BaC2Na2O6 (R-3, No. 148)
functional: ML-r2SCAN
static εr: 7.8

Ag2GeMgSe4 (Pmn2_1, No. 31)
functional: ML-r2SCAN
static εr: 9.5

AgBaF6Ga (C2/m, No. 12)
functional: ML-r2SCAN and HSE06
static εr: 9.1

La36Mo5O72Se (P-1, No. 2)
functional: ML-r2SCAN and HSE06
static εr: 24.7

MoO4Sb (P-42_1m, No. 113)
functional: ML-r2SCAN+U and HSE06
static εr: 16.8

GeIn2Te (I-42d, No. 122)
functional: ML-r2SCAN and r2SCAN+rVV10
static εr: 17.7

BaN4Ti2Zn (Pbca, No. 61)
functional: ML-r2SCAN
static εr: 21.1

AlMo3O14Sr6 (C2, No. 5)
functional: ML-r2SCAN+U and HSE06
static εr: 23.3